Surrogate-model predictions

{"compound": "Ru₅Si₃(100) [Pbam] on MnPt(110) [P4/mmm]", "method": "ML-r2SCAN+rVV10", "work per unit area to separate the interface into two free surfaces [J m⁻²]": 3.93}
{"compound": "Sr-terminated SrHfO₃(010) (orthorhombic perovskite type) with an Au(111) overlayer", "method": "ML-r2SCAN+rVV10", "remark": "this method failed a lab check: a work of adhesion's change between two substrates", "reversible work per unit area to separate the interface into two free surfaces [J m⁻²]": 0.83}
{"compound": "Re(0001) [P6₃/mmc] on Nb₃Ge(110) [Pm3̄n]", "method": "ML-r2SCAN+rVV10", "work per unit area to separate the interface into two free surfaces [J m⁻²]": 4.78}
{"compound": "I4/mmm Gd2BiO2(103) on R-3m AgScO2(01-12)", "method": "ML-r2SCAN+rVV10", "remark": "this method failed a lab check: work of separation", "work per unit area to separate the interface into two free surfaces [J m⁻²]": 1.15}